However they are worded, all statements below give machine-learned estimates of the named method's results, not calculations or measurements. Some random noise has been added.

Question: For ReB₂(11-20) covered first with 12.5 atoms of F per square nanometre and then with Ca(001) (remark: not checked against measurements), what is the interfacial work of separation in surrogate r²SCAN? Answer: 2.2 J m-2.
If you need the binding energy (positive if they attract) (between neutral defects) for the (Hf_Ge–Sb_Ge) defect complex in zinc blende SiGe (F-43m, cubic, atomically ordered alloy), surrogate HSE gives 0.44 eV.
The value we adopt for the surrogate r²SCAN relaxed separation work (lower of the values for leaving the impurity on the film or on the substrate) of an overlayer of In(101) on Ta₂C(0001) with 4.0 atoms/nm² of S at the buried interface (remark: not checked against measurements) is about 1.2 J m-2.
Based on surrogate HSE, the binding energy of the complex (neutral pair from neutral constituents, positive means attraction) for Co on Si's site next to interstitial Al in zinc-blende SiGe (F-43m, an ordered alloy) is estimated at 2.4 eV.
Surrogate r²SCAN predicts the relaxed work of separation (cost per unit area of detaching the film, with the impurity on the more favourable face) for Ga(010)/polar orthorhombic hafnia-type ZrO₂(110) with B impurities at 1.3e15 cm⁻² between film and substrate (remark: not checked against measurements) to be about 1.11 J m-2.
In the surrogate r²SCAN description of a single H interstitial at the boundary between Si(100) and a film of NiAs₂ (remark: an idealized interface), the segregation energy (negative when the best interface site is more stable than a site inside the semiconductor) is -1.41 eV.
The surrogate r²SCAN result for the segregation energy (best interface site versus semiconductor bulk, negative values favour pile-up) of a single Pd interstitial at an interface site in the VGe₂ (CrSi2 type)/Si(111) stack (remark: an idealized interface) is about -1.9 eV.
Our surrogate HSE estimate of the pairing energy (positive means attraction) for neutral pair from neutral constituents for the vacancy-nickel pair (V_Hf–Ni_i) in zircon-type hafnium(IV) silicate is 10.8 eV.
For a system consisting of the Pt(111)/tetragonal zirconia-type ZrO₂(001) stack with 2/3 ML of F between the layers (remark: this method failed a lab check: a work of adhesion's change between two substrates), the surrogate r2SCAN+rVV10 separation energy per unit area (after relaxation, impurity kept on the side that minimizes the energy) is 1.71 J m-2.
Checked the surrogate r²SCAN segregation energy per atom (most stable interface position minus a position inside the semiconductor) for the Ta interstitial at an interface site in the ZrGe₂ (C49)/Si(100) stack (remark: an idealized interface) and got about -1.65 eV.
Surrogate r²SCAN | interstitial Hf at the buried interface of C₄₉-TiSi₂-covered SiGe(100) (remark: an idealized interface) | minimum segregation energy (interface minus semiconductor interior, at the most favourable site) | -3.1 eV
Estimated binding energy (positive if they attract) (between neutral defects) for a Nb_Y-Bi_O pair in cubic Y₂O₃ (surrogate HSE): 3.1 eV.
